These calculated values have been blurred a little, so none is exact.

Note on Pt diffusing interstitially in cuprite Cu2O (neutral) (remark: The lowest form's or the saddle's largest moves, in the smaller cell and then in HSE06, add up to over 0.8 Å, so HSE06's value is less sure): migration barrier in all three dimensions with approximate DFT (r2SCAN) is about 0.7 eV.
Here the trap level E_t − E_v (−1/−3) for the Sr(Zr)–Y(Zr) complex in m-ZrO2 (remark: the host may rearrange around Sr_Zr–Y_Zr(-1)) is given by approximate hybrid DFT (HSE06) as 1.98 eV.
[approximate PBE0] The association energy for (Be(Al)-Vac(N))^+2 formed from Be(Al)^0 + Vac(N)^+2 (positive if bound) for the Be(Al)–Vac(N) complex in wurtzite AlN (P6_3mc, No. 186) is 2.8 eV.
The predicted valence band offset (In0.5Al0.5P relative to In0.4375Ga0.5625P) for InAlP (In content 50%)/InGaP (In content 43.75%), strained to GaAs (001), using approximate HSE06 + spin-orbit coupling, is -0.23 eV.
The table lists the approximate hybrid DFT (HSE06) association energy for neutral pair from neutral constituents (positive if bound) for Ti on In's site next to a vacancy of O in bixbyite In2O3 (Ia-3) as about -0.1 eV.
Turning to the Ba5Nb4O15 (0001) (P-3m1)/MgAl2O4 (111) (Fd-3m) heterojunction, the approximate r2SCAN+rVV10 with HSE06 band edges conduction band offset (Ba5Nb4O15 relative to MgAl2O4) amounts to -4.65 eV.
For a system consisting of C replacing N at the interface between AlN and the GaN(0001) substrate (2.85·10¹⁴ at./cm²), the approximate DFT (r2SCAN) segregation energy from bulk AlN is about -1.3 eV.
For a system consisting of the Dy2O3 (110) (Ia-3)/ZrO2 (110) (Fm-3m) heterojunction (remark: 4f levels left out), the approximate r2SCAN+rVV10 with HSE06 band edges conduction band offset (Dy2O3 relative to ZrO2) is about 0.33 eV.
The work per unit area to separate the interface without relaxation obtained with approximate DFT (r2SCAN) for a Cu3Lu electrode on amorphous ZrO2 (remark: a learned potential made the glass) is 3.06 J m-2.
Question: For InGaP (In content 43.75%)/AlGaAs (Al content 50%), strained to GaAs (001), what is the conduction band offset (Al0.5Ga0.5As relative to In0.4375Ga0.5625P) in approximate HSE06 + spin-orbit coupling? Answer: about 0.16 eV.
